Estimated by a model fitted to DFT

CuS$_{2}$ (100)/ZnGa$_{2}$Te$_{4}$ (100)
functional: ML-estimated r2SCAN+rVV10
remark: this method failed a lab check: work of separation
work of separation: 0.3 J m⁻²

Fm-3m ZrN(100) on P63mc BeO(10-10)
functional: ML-estimated r2SCAN+rVV10
remark: this method failed a lab check: work of separation
work of separation: 1 J m⁻²